a-Al0.07Ge0.16Se0.77 by ML-r2SCAN with HSE06's shift (remark: a learned potential made the glass; this method failed a lab check) → predicted Tauc optical gap 1.6 eV
amorphous Ta66Ti18Hf16 oxide by ML-r2SCAN with HSE06's shift (remark: a learned potential made the glass; this method failed a lab check) → predicted Tauc optical gap 4.4 eV
a-In0.49Si0.47Ta0.04O1.775 by ML-r2SCAN with HSE06's shift (remark: a learned potential made the glass; this method failed a lab check) → predicted Tauc optical gap 3.7 eV
amorphous Ge54Si46 oxide by ML-r2SCAN with HSE06's shift (remark: a learned potential made the glass; this method failed a lab check) → predicted Tauc optical gap 5.5 eV
a-Bi0.54Ta0.46O1.96 by ML-r2SCAN with HSE06's shift (remark: a learned potential made the glass; this method failed a lab check) → predicted Tauc optical gap 3.9 eV
amorphous silicon barium oxynitride (Ba/(Si+Ba) = 0.16, N/(N+O) = 0.23) by ML-r2SCAN with HSE06's shift (remark: a learned potential made the glass; this method failed a lab check) → predicted Tauc optical gap 5.4 eV
a-Y0.7B0.16Ti0.14O1.57 by ML-r2SCAN with HSE06's shift (remark: a learned potential made the glass; this method failed a lab check) → predicted Tauc optical gap 4.6 eV
a-Si0.61Na0.28Zr0.11O1.58 by ML-r2SCAN with HSE06's shift (remark: a learned potential made the glass; this method failed a lab check) → predicted Tauc optical gap 5.9 eV